Wherever a method is named below, the value is a machine-learned estimate of what it would give, not a calculation or measurement. Some random noise has been added.

Note that the ML-estimated r2SCAN dopant segregation energy (positive if the dopant prefers the semiconductor interior to every interface site) for one Nb atom in an interstitial position at the interface of Sc3Si5 (AlB2 type with ordered vacancies) on Ge(001) (remark: an idealized interface) is -1.9 eV.
The value we adopt for the ML-estimated HSE06 association energy (energy released on pairing, with all species neutral) of interstitial B next to Pd at an interstitial site in Cu2O (Pn-3m) is 2.7 eV.
Within the ML-estimated HSE06 approximation, the pair binding energy (neutral charge states, negative if unbound) for Hf at a site normally held by Sn in the first coordination shell of an interstitial F atom in SnO2 takes the value 1.2 eV.
Q: What is the ML-estimated HSE06 total binding energy (fully separated minus clustered, neutral charge states throughout) for a cluster of three P and one Ga substituted next to a vacancy in germanium? A: 4.5 eV.
Within the ML-estimated HSE06 approximation, the neutral-pair binding energy (positive when the pair is more stable than its separate neutral parts) for one Ru atom in an interstitial position and S substituting for Si on neighbouring sites in SiGe takes the value 0.8 eV.
With ML-estimated HSE06, the association energy (energy released on pairing, with all species neutral) for substitutional Ca on the Ge site directly beside Sc occupying one Ge site in SiGe, ordered as zinc blende (the real alloy is random) is 1.99 eV.
ML-estimated HSE06 pairwise binding energy for a substitutional Al atom directly beside a single Ta interstitial in silicon (remark: all defects neutral): 1.5 eV.
For the neutral complex binding energy of the nearest-neighbour pair of Te substituting for Ge and the Si_Ge substitutional defect in germanium, ML-estimated HSE06 yields 0.7 eV.
The relaxed separation work for an interface holding Cl at an areal density of 12.0 nm^-2 between Nb(110) and anti-CdI2-type Ta2C(0001) (remark: not checked against measurements), according to ML-estimated r2SCAN, is 1.0 J/m2.
